Mo15H19FN2OS in P-1
functional: ML-HSE
predicted band gap: 1.61 eV

Bi2MgO8V2 in Pbcm
functional: ML-r²SCAN+U
mean electron effective mass: 3.4 m_e

In0.75Ga0.25P/Al0.9375Ga0.0625As heterojunction, strained to GaAs (001)
functional: ML-HSE06 + spin-orbit coupling
remark: this method failed a lab check
electron barrier from the first layer into the second: 0.23 eV

C11H20PPt in P-1
functional: ML-HSE
predicted band gap: 3.59 eV